Estimates, from a fitted model

For each compound: ML-estimated refractive index; ML-estimated volume per atom [Å³]; ML-estimated volume modulus [GPa]
K4MnSbTe4I13: 2.62, 41.6, 12
Sr$_{3}$NiSi$_{2}$O$_{8}$: 1.74, 13.07, 110
Rb$_{3}$Er$_{2}$Cl$_{9}$ (P6$_{3}$/mmc): 1.62, 30.8, 18
Ga$_{2}$HgTe$_{4}$ (I$\bar{4}$): 3.37, 31.0, 32
LiMnCO$_{3}$F$_{2}$: 1.65, 10.58, 51
CaH$_{14}$SO$_{11}$: 1.47, 9.20, 26
ZnP (Pbca): 3.62, 17.49, 80
Hg(GaO$_{2}$)$_{2}$: 2.07, 11.86, 160